| crystal | functional | remark | interface separation energy [J/m²] |
|---|---|---|---|
| rhombohedral Bi3Se4(0001)/cubic PbSe(100) interface | ML-r²SCAN+rVV10 | this method failed a lab check | 0.36 |
| orthorhombic Ca3SiO(001)/rhombohedral Ga7Te10(01-12) interface | ML-r²SCAN+rVV10 | this method failed a lab check | 1.44 |